Surrogate-model predictions for possibly hypothetical materials.

We ran ML-DFT (r2SCAN) on one yttrium and one copper atom with their lattice sites swapped in CuY2Se4 (copper yttrium selenide) (space group #227) (charge: 0) and found that its site-exchange energy for two neighboring atoms is 1.39 eV. When one barium and one tin atom with their lattice sites swapped in Ba-Mn-Sn compound BaMn4Sn6 (space group #121) (charge: 0) is calculated with ML-DFT (r2SCAN), the site-exchange energy for two neighboring atoms is 1.53 eV. When Pt and Tm on each other's sites in Tm2Pt (space group Pnma) (charge: 0) is calculated with ML-DFT (r2SCAN), the site-exchange energy for two neighboring atoms is 3.39 eV. When Cs and Ag on each other's sites in CsAgSiTe3 (space group C2/m) (charge: 0) is calculated with ML-r2SCAN+rVV10, the site-exchange energy for two neighboring atoms is 1.79 eV. When one bismuth and one aluminum atom with their lattice sites swapped in Bi3Al5O12 (bismuth aluminum oxide) (space group #230) (charge: 0) is calculated with ML-DFT (r2SCAN), the site-exchange energy for two neighboring atoms is 2.40 eV. We ran ML-DFT (r2SCAN) on one boron and one gallium atom with their lattice sites swapped in SrGa3B4O12 (space group #155) (charge: 0) and found that its site-exchange energy for two neighboring atoms is 2.35 eV. When one magnesium and one titanium atom with their lattice sites swapped in MgTiO3 (magnesium titanium oxide) (space group #62) (charge: 0) is calculated with ML-DFT (r2SCAN), the site-exchange energy for two neighboring atoms is 0.89 eV. We ran ML-r2SCAN+U on one titanium and one lead atom with their lattice sites swapped in Pb3TiO4 (lead titanium oxide) (space group #135) (charge: 0) and found that its site-exchange energy for two neighboring atoms is 2.79 eV. When one silicon and one vanadium atom with their lattice sites swapped in VSi2 (vanadium silicide) (space group #62) (charge: 0) is calculated with ML-DFT (r2SCAN), the site-exchange energy for two neighboring atoms is 3.48 eV. When one indium and one platinum atom with their lattice sites swapped in Pt-In compound PtIn3 (space group #221) (charge: 0) is calculated with ML-DFT (r2SCAN), the site-exchange energy for two neighboring atoms is 1.49 eV. When one calcium and one iridium atom with their lattice sites swapped in CaCIrO5 (space group #61) (charge: 0) is calculated with ML-DFT (r2SCAN), the site-exchange energy for two neighboring atoms is 3.33 eV. We ran ML-DFT (r2SCAN) on one copper and one magnesium atom with their lattice sites swapped in Mg2CuSO6 (space group #14) (charge: 0) and found that its site-exchange energy for two neighboring atoms is 0.66 eV. When one gold and one germanium atom with their lattice sites swapped in AuGe (gold germanide) (space group #194) (charge: 0) is calculated with ML-DFT (r2SCAN), the site-exchange energy for two neighboring atoms is 0.69 eV. When one tin and one tantalum atom with their lattice sites swapped in SnTaS2 (tin tantalum sulfide) (space group #194) (charge: 0) is calculated with ML-DFT (r2SCAN), the site-exchange energy for two neighboring atoms is 5.97 eV. We ran ML-DFT (r2SCAN) on one cobalt and one manganese atom with their lattice sites swapped in Co-Mn-W compound Co2MnW (space group #225) (charge: 0) and found that its site-exchange energy for two neighboring atoms is 0.14 eV. When one selenium and one vanadium atom with their lattice sites swapped in V3Se (vanadium selenide) (space group #223) (charge: 0) is calculated with ML-DFT (r2SCAN), the site-exchange energy for two neighboring atoms is 3.20 eV. We ran ML-DFT (r2SCAN) on one magnesium and one cobalt atom with their lattice sites swapped in Mg-Be-Co compound Mg10Be2Co3 (space group #2) (charge: 0) and found that its site-exchange energy for two neighboring atoms is 0.89 eV. When Ru and Zr on each other's sites in ZrRu2 (space group P63/mmc) (charge: 0) is calculated with ML-DFT (r2SCAN), the site-exchange energy for two neighboring atoms is 1.78 eV. When Nb and Sb on each other's sites in SbNbS4 (space group I41md) (charge: 0) is calculated with ML-DFT (r2SCAN), the site-exchange energy for two neighboring atoms is 0.21 eV. When one palladium and one scandium atom with their lattice sites swapped in Sc-Pd compound ScPd2 (space group #139) (charge: 0) is calculated with ML-DFT (r2SCAN), the site-exchange energy for two neighboring atoms is 2.15 eV. When one lanthanum and one copper atom with their lattice sites swapped in LaCu5As4Rh10 (space group #38) (charge: 0) is calculated with ML-DFT (r2SCAN), the site-exchange energy for two neighboring atoms is 2.85 eV. We ran ML-DFT (r2SCAN) on one scandium and one copper atom with their lattice sites swapped in Sc-Cu-Fe compound ScCuFe4 (space group #216) (charge: 0) and found that its site-exchange energy for two neighboring atoms is 0.46 eV. When one germanium and one gold atom with their lattice sites swapped in Ga2GeAu9 (space group #215) (charge: 0) is calculated with ML-DFT (r2SCAN), the site-exchange energy for two neighboring atoms is 0.35 eV. When Fe and Ti on each other's sites in FeTi4S8 (space group C2/m) (charge: 0) is calculated with ML-DFT (r2SCAN), the site-exchange energy for two neighboring atoms is 0.75 eV.